# Machine-learning estimates (not calculations)

Sr6Sc9Si20Ag8Au12 (P-3m1) by ML-r²SCAN => interband contribution to ε2 at 0.5 eV 32
La3AlO6 (R-3) by ML-r²SCAN => me* along c 2.8 m₀
Cu3Au(111) bonded to corundum-type alumina(01−12) by ML-r²SCAN+rVV10 (remark: this method failed a lab check) => interfacial work of adhesion (bounded above by 2γ of the metal) 1.1 J/m²
PrBi2O4Cl (P4/mmm), 300 K by ML-r²SCAN => median τph (heat carriers) 10 ps